Within ML-r²SCAN, an amorphous SiO<sub>2</sub>/HfO<sub>2</sub> stack with an oxide layer whose cations are 75% yttrium and 25% titanium (remark: a learned potential made the glass; this method failed a lab check; the HfO2 is largely crystalline) is found to have a Vth change of -0.276 V.